Estimates for ideal, clean interfaces

formula	theory	remark	work of separation [J/m2]
Fd-3m Si(110) on Fm-3m KBr(100)	surrogate r²SCAN+rVV10	-	0.24
V₈N (110) [P4₂/mnm]/Na (100) [Im-3m]	surrogate r²SCAN+rVV10	-	1.28
interface between Ce (001) and Ca-terminated CaZrO₃ (010)	surrogate r²SCAN+rVV10	this method failed a lab check: a work of adhesion's change between two substrates	1.36
Pt₂Ge (11-21) [P-62m]/Gd₂BiO₂ (101) [I4/mmm]	surrogate r²SCAN+rVV10	-	1.65
Pm-3m ScRh3(100) on P63mc GaN(10-10)	surrogate r²SCAN+rVV10	this method failed a lab check: work of separation	2.81
Im-3m Na(100) on R-3c AlF3(11-20)	surrogate r²SCAN+rVV10	this method failed a lab check: work of separation	0.71
PtSi (101) [Pnma]/TiSi (110) [Pnma]	surrogate r²SCAN+rVV10	-	2.7
ScPt₃ (111) [Pm-3m]/Nb₄AlC₃ (0001) [P6₃/mmc]	surrogate r²SCAN+rVV10	-	4.75
Ag (100) [Fm-3m]/K₂S (111) [Fm-3m]	surrogate r²SCAN+rVV10	this method failed a lab check: work of separation	0.33
Pm-3m LiTl(111) on P63/mmc LiNbO2(0001)	surrogate r²SCAN+rVV10	this method failed a lab check: work of separation	1.29
Pt (110) [Fm-3m]/TlI (010) [Cmcm]	surrogate r²SCAN+rVV10	this method failed a lab check: work of separation	1.3
ThTe (100) [Pm-3m]/HfN (100) [Fm-3m]	surrogate r²SCAN+rVV10	-	2.43
Mo₃B₂ (110) [P4/mbm]/Ag (110) [Fm-3m]	surrogate r²SCAN+rVV10	-	2.85
I4/mcm Mo5Ge3(101) on P42/mnm MoO2(100)	surrogate r²SCAN+rVV10	-	2.36
Pm-3m Sr3SnO(100) on P41212 SiO2(001)	surrogate r²SCAN+rVV10	this method failed a lab check: work of separation	2.9
Pbcn W2C(010) on P63/mcm Mn5Ge3(10-10)	surrogate r²SCAN+rVV10	-	3.7
In (101) [I4/mmm]/InBi (102) [P4/nmm]	surrogate r²SCAN+rVV10	-	0.65
RuO₂ (100) [P4₂/mnm]/BaSe (100) [Fm-3m]	surrogate r²SCAN+rVV10	this method failed a lab check: work of separation	0.88
HfSe₃ (10-1) [P2₁/m]/CsICl₂ (10-11) [R-3m]	surrogate r²SCAN+rVV10	-	0.28
Pm-3m TiRe(100) on P3121 IrGe4(10-11)	surrogate r²SCAN+rVV10	-	4.26
LaGa₂ (10-11) [P6/mmm]/Rh₂S₃ (100) [Pbcn]	surrogate r²SCAN+rVV10	this method failed a lab check: work of separation	2.04
Pm-3n W(111) on Fm-3m Ac(111)	surrogate r²SCAN+rVV10	-	3.38
Pm-3n Mo3Si(100) on I4/mcm Ta2Si(101)	surrogate r²SCAN+rVV10	-	4.95
TmMg (100) [Pm-3m]/Nb₅Te₄ (110) [I4/m]	surrogate r²SCAN+rVV10	-	1.88
Ti₄O₅ (101) [I4/m]/TmAu (100) [Pm-3m]	surrogate r²SCAN+rVV10	-	3.06
Pnma CuSbS2(001) on C2/m As2Te3(001)	surrogate r²SCAN+rVV10	-	0.35
P63/mmc Ti2GaN(0001) on I4/m Ga2Te5(121)	surrogate r²SCAN+rVV10	this method failed a lab check: work of separation	3.42
P4/mcc NbTe4(100) on R32 Ni3S2(01-12)	surrogate r²SCAN+rVV10	-	1.25
P-421c Pd4S(110) on P63/mmc AuSn(10-10)	surrogate r²SCAN+rVV10	-	2.68
In (110) [I4/mmm]/PtSi (011) [Pnma]	surrogate r²SCAN+rVV10	-	1.63
Ti₂O₃ (11-20) [R-3c]/MgS (100) [Fm-3m]	surrogate r²SCAN+rVV10	this method failed a lab check: work of separation	0.67
Zr₃Te (100) [I-4]/SrNb₄O₆ (001) [P4/mmm]	surrogate r²SCAN+rVV10	-	2.17